| crystal | method | remark | hole barrier from the first layer into the second [eV] |
|---|---|---|---|
| Ba0.5Pb0.5HfO3/NaTaO3 on K0.5Na0.5NbO3(001) | an ML model of a dielectric-dependent hybrid + SOC | this method failed a lab check | 0.78 |